Estimates, from a fitted model

# ML-estimated band gap [electron-volts]; ML-estimated volume per atom [Å³ per atom]; ML-estimated melting point T_m [K]; ML-estimated shear modulus [GPa]
Na0.16K0.84Se2As = 1.9, 29.2, 715, 9
Cd0.91Pb0.09I2 = 3.1, 37.0, 725, 8
Tl2Au3.6Na0.4S3 = 1.6, 23.6, 869, 10
CsV0.85P0.15S2O8 = 2.3, 15.35, 921, 17
RbSiBiSe4 = 1.6, 30.0, 941, 11
Gd2.67Sc1.33Se6 = 1.1, 24.4, 1757, 33
BiSe0.31S0.69I (space group #62) = 1.4, 30.6, 801, 12
MgBi2Cl2O11 = 4.2, 13.95, 789, 24